Nb₂Cr₃O₈ (niobium chromium oxide) [P1, no. 1] was studied in ML-r2SCAN+U and HSE06, where its sub-bandgap reflectance equals 0.180.